Machine-learning estimates, not calculations

Q: What does estimated hybrid DFT (HSE06) give for the Br–Mo complex (BrO–MoHf) in baddeleyite-type hafnium oxide?
A: The association energy (Fermi energy at the conduction band edge, positive if bound) is 1.25 eV.

Q: What does estimated hybrid DFT (HSE06) give for the Li–O complex (Li_Al–O_i) in corundum (alumina)?
A: The association energy (Li_Al[2-] + O_i[2-] -> (Li_Al-O_i)[4-], positive if bound) is -0.89 eV.